A neutral V_In center in orthorhombic CoIn₆Sn₂ (space group Amm2, orthorhombic) (under indium-rich conditions) was studied in ML-r²SCAN, where its formation energy equals 0.3 eV.